Estimates from a network trained on simulations for known or invented materials (not first-principles results):

formula	symmetry	method	estimated band gap Eg [eV]
AuF4NaNb3O6	Cmmm, orthorhombic	ML-DFT-HSE06	0.00